Note: every value here is a machine-learned estimate of the named method's result; none was calculated or measured. Some random noise has been added.

Entry for the Nb(110)/delafossite-type PtCoO2(01-12) interface after the addition of a sheet density of 5.8e14 C atoms per cm² (remark: this method has passed no lab check, and failed one on pairs that react): ML-r2SCAN+rVV10 work of separation = about 3.03 J/m².
System: SiGe containing one O atom in an interstitial position and one Ru atom in place of a host Ge atom as nearest neighbours; functional: ML-HSE06; binding energy (neutral pair relative to its separate neutral parts, positive if bound): 0.65 eV.
For reference, the ML-HSE06 association energy (energy released on pairing, with all species neutral) for Br substituting for N next to one Cl atom in place of a host N atom in GaN (P63mc) is 0.0 eV.
The entry for the F_i defect with an extra Ta atom between lattice sites as its nearest neighbour in wurtzite GaN records the ML-HSE06 binding energy (separated minus paired, all defects neutral) as about 4.17 eV.
Evaluating the neutral-state binding energy for S on a host lattice site and an extra Mn atom between lattice sites side by side in silicon with ML-HSE06 gives about 1.20 eV.
ML-HSE06 | Si at a site normally held by Be paired with S at a site normally held by O at nearest-neighbour distance in wurtzite BeO | complex binding energy (sum of the two neutral formation energies minus that of the neutral pair) | 0.3 eV
